Formula, Symmetry, Case, Method, Remark, Result
Al1 Ge2 P1, Pmm2, P vacancy (V_P), ML-r2SCAN+rVV10 with HSE06 band edges, further charges may be stable, (+1/0) charge transition level above the VBM 0.27 eV
face-centered cubic Ag(111)/trigonal GaPO4(0001), -, -, ML-r2SCAN+rVV10 with HSE06 band edges, this method failed a lab check, electron injection barrier 2.76 eV
Pt5In, Cmmm, -, ML-r²SCAN, -, predicted band gap 0.00 eV
O1 Zn2, P-4m2, -, ML-r²SCAN, -, plasma frequency 3.79 eV
Li3Al2SbO6, C2/m, -, ML-r2SCAN+rVV10, -, K0 123 GPa
Ce1 Ge2 Li1 N4, Cmcm, -, ML-r²SCAN, -, predicted band gap 0.12 eV
glassy Si9As42Te12Se37 (at.%), -, -, an ML model of a learned potential, -, ρ_mass 4.19 g/cm³
Br6 Rb4 Sn1, R-3c, -, ML-r2SCAN+rVV10, -, effective mass of electrons 1.60 m0
Mo3Ga/Si(110) interface, -, -, ML-r²SCAN, -, interfacial energy 1.02 J m-2
glassy Al5As53Sb12Te30 (at.%), -, -, ML-r2SCAN+D3, a learned potential made the glass, formation energy 0.05 eV per atom
glassy As45S55 (at.%), -, -, ML-r2SCAN+D3, a learned potential made the glass, predicted bandgap energy with band tails omitted 2.02 eV
glassy GeO2-ZrO2-SiO2 (molar ratio 53:25:22), -, -, ML-r2SCAN+rVV10, a learned potential made the glass, mass density ρm 3.79 g/cm³
TiGa3 on AlGaAs2(001), -, -, ML-r²SCAN, -, interfacial energy 0.97 J m-2
Cu4 Gd3 Ge4, I-43m, -, ML-r²SCAN, -, formation energy -0.58 eV per atom
Au1 Mn1, C2/m, -, ML-r²SCAN, -, K0 117 GPa
Cl6 Li1 Sc1 Sr1, P-31c, -, ML-HSE06, -, predicted band gap 5.62 eV